Surrogate-model predictions

{"formula": "TiSb2(112) on top of TaIr3(111)", "xc": "surrogate r2SCAN+rVV10", "work of separation [J/m²]": 3.19}
{"formula": "RuAl(100) on top of InP(100)", "xc": "surrogate r2SCAN+rVV10", "remark": "this method failed a lab check: work of separation", "work of separation [J/m²]": 4.96}
{"formula": "WC(11-20) on top of TiO2(110) (P4_2/mnm)", "xc": "surrogate r2SCAN+rVV10", "remark": "this method failed a lab check: work of separation", "work of separation [J/m²]": 2.02}
{"formula": "LaTe(100) on top of Tl(0001)", "xc": "surrogate r2SCAN+rVV10", "work of separation [J/m²]": 0.87}
{"formula": "ZrTe(10-10) on top of Hf(0001)", "xc": "surrogate r2SCAN+rVV10", "work of separation [J/m²]": 2.32}
{"formula": "TiO(20-1) on top of hexagonal NbN(10-12)", "xc": "surrogate r2SCAN+rVV10", "work of separation [J/m²]": 3.76}
{"formula": "ZrOS(110) on top of SrTiO3(110)", "xc": "surrogate r2SCAN+rVV10", "work of separation [J/m²]": 1.48}
{"formula": "TaMoN(001) on top of Cu2GeTe3(101)", "xc": "surrogate r2SCAN+rVV10", "work of separation [J/m²]": 1.19}
{"formula": "F-43m InSb(111)B on Fm-3m Rb2O(111)", "xc": "surrogate r2SCAN+rVV10", "work of separation [J/m²]": 0.96}
{"formula": "Fm-3m Al(110) on R-3m RbErS2(10-14)", "xc": "surrogate r2SCAN+rVV10", "remark": "this method failed a lab check: work of separation", "work of separation [J/m²]": 0.65}
{"formula": "P21/m Ta2Se3(10-1) on P2/c ScTaO4(010)", "xc": "surrogate r2SCAN+rVV10", "remark": "this method failed a lab check: work of separation", "work of separation [J/m²]": 0.31}
{"formula": "Fm-3m Ag(100) on P63/mmc InGaO3(0001)", "xc": "surrogate r2SCAN+rVV10", "remark": "this method failed a lab check: work of separation", "work of separation [J/m²]": 0.9}
{"formula": "TiAl3(112) on top of MgI2(0001)", "xc": "surrogate r2SCAN+rVV10", "remark": "this method failed a lab check: work of separation", "work of separation [J/m²]": 0.29}
{"formula": "ScSe(100) on top of Dy2O2Te(101)", "xc": "surrogate r2SCAN+rVV10", "remark": "this method failed a lab check: work of separation", "work of separation [J/m²]": 1}
{"formula": "MoN(11-20) on top of NaScO2(0001)", "xc": "surrogate r2SCAN+rVV10", "remark": "this method failed a lab check: work of separation", "work of separation [J/m²]": 0.63}
{"formula": "PtCoO2(01-12) on top of Bi2Se3(0001)", "xc": "surrogate r2SCAN+rVV10", "remark": "this method failed a lab check: work of separation", "work of separation [J/m²]": 0.57}
{"formula": "Ga(001) on top of K(111)", "xc": "surrogate r2SCAN+rVV10", "work of separation [J/m²]": 1.2}
{"formula": "Pb(001) deposited on B-terminated rhenium diboride-type ReB2(0001)", "xc": "surrogate r2SCAN+rVV10", "remark": "this method has passed no lab check, and failed one on pairs that react", "work of separation [J/m²]": 0.92}
{"formula": "MgTe2O5(010) on top of CaTiSiO5(100)", "xc": "surrogate r2SCAN+rVV10", "work of separation [J/m²]": 0.86}
{"formula": "I41md TaAs(101) on I41/amd Sn(100)", "xc": "surrogate r2SCAN+rVV10", "work of separation [J/m²]": 1.82}
{"formula": "Cu2WS4(001) on top of cubic ZnS(100)", "xc": "surrogate r2SCAN+rVV10", "work of separation [J/m²]": 0.42}
{"formula": "Ir2Si(100) on top of Sr2Si(001)", "xc": "surrogate r2SCAN+rVV10", "remark": "this method failed a lab check: work of separation", "work of separation [J/m²]": 2.58}
{"formula": "SrRuO3(010) on top of YIr2(100)", "xc": "surrogate r2SCAN+rVV10", "work of separation [J/m²]": 3.43}
{"formula": "Ni(100) on top of Cu2HgGeS4(103)", "xc": "surrogate r2SCAN+rVV10", "remark": "this method failed a lab check: work of separation", "work of separation [J/m²]": 2.6}